Estimates, from a fitted model

For each compound: ML-estimated band gap E_g [eV]; ML-estimated thermal conductivity κ [W/m·K]; ML-estimated volume per atom [Å³]; ML-estimated coefficient of thermal expansion [ppm/°C]
ZnMoO3.3S0.7: 3.1 2.35 16.3 10
rhombohedral MnTe4Si2 (R-3m, #166): 1.0 1.70 28 13
Cs2MnAs4O12: 3.3 2.02 16.3 12
Mg0.92Ca0.08Cu2O3: 1.0 4.78 10.0 12
K2SeS3: 2.3 0.88 29 33
Pb0.7Sn0.3Te: 0.12 1.78 33 21
orthorhombic Ag2CoO2 (Immm, #71): 0.9 12.9 12.3 14
Bi0.97Dy0.03VO4: 2.6 1.85 13.7 9